Estimated by a model fitted to DFT

| Compound | Method | Remark | Work of separation [J/m²] |
|---|---|---|---|
| film of 1T-PdTe2(0001) on orthorhombic V2MoO8(010) | ML-r2SCAN+rVV10 | this method failed a lab check: work of separation | 0.45 |
| film of cubic ScF3(100) on cubic BeS(110) | ML-r2SCAN+rVV10 | - | 0.82 |
| film of cubic InAs(111)A on rhombohedral Sb2Te2Se(0001) | ML-r2SCAN+rVV10 | - | 0.31 |
| film of tetragonal YB4(110) on tetragonal NbP(101) | ML-r2SCAN+rVV10 | - | 2.81 |
| La(111)/CaZrO3(001) interface | ML-r2SCAN+rVV10 | this method failed a lab check: a work of adhesion's change between two substrates | 1.39 |
| film of rhombohedral NiS(02-21) on β-Ta2N(10-10) | ML-r2SCAN+rVV10 | - | 3.25 |
| film of cubic PdCu3(100) on rhombohedral LaAlO3(01-12) | ML-r2SCAN+rVV10 | this method failed a lab check: work of separation | 1.36 |
| P63/mmc WS2(0001) on P-4m2 AlInP2(100) [zincblende (110)] | ML-r2SCAN+rVV10 | - | 0.26 |
| Fm-3m CaO(100) on Fm-3m Rb2PtCl6(110) | ML-r2SCAN+rVV10 | - | 0.27 |
| film of tetragonal CoGa3(100) on hexagonal PtSn(10-11) | ML-r2SCAN+rVV10 | - | 2.67 |
| film of cubic Co2MnSi(110) on tetragonal LaOF(101) | ML-r2SCAN+rVV10 | this method failed a lab check: work of separation | 0.88 |
| Fd-3m Ti2C(100) on Immm V3B4(001) | ML-r2SCAN+rVV10 | - | 6.23 |
| film of tetragonal Zr2Si(001) on tetragonal BaHfN2(001) | ML-r2SCAN+rVV10 | this method failed a lab check: work of separation | 0.94 |
| film of CsCl-type YbPd(111) on orthorhombic RuB2(001) | ML-r2SCAN+rVV10 | - | 3.1 |
| Pm-3m YZn(100) on Im-3m Na(100) | ML-r2SCAN+rVV10 | - | 1.09 |
| TiAl(101)/YSi(010) interface | ML-r2SCAN+rVV10 | this method has passed no lab check, and failed one on pairs that react | 2.04 |
| film of cubic FeRh(111) on tetragonal Cr5B3(112) | ML-r2SCAN+rVV10 | - | 4.81 |
| film of hexagonal GaN(11-20) on columbite MgNb2O6(100) | ML-r2SCAN+rVV10 | - | 1.5 |
| film of cubic TiIr3(111) on CsCl-type YbPd(111) | ML-r2SCAN+rVV10 | - | 3.18 |
| film of cubic NbO(110) on cubic BaNbO3(110) | ML-r2SCAN+rVV10 | - | 2.44 |
| P63/mmc C(0001) on P-3m1 MgO2H2(0001) | ML-r2SCAN+rVV10 | this method failed a lab check: work of separation | 0.26 |
| F-43m ZnSe(111)A on F-43m CuBr(111)A | ML-r2SCAN+rVV10 | - | 0.96 |
| Pm-3m FeNi3(110) on P-6m2 WC(10-10) | ML-r2SCAN+rVV10 | - | 4.44 |
| film of hexagonal Ti3Se4(10-10) on body-centered tetragonal In(110) | ML-r2SCAN+rVV10 | - | 1.12 |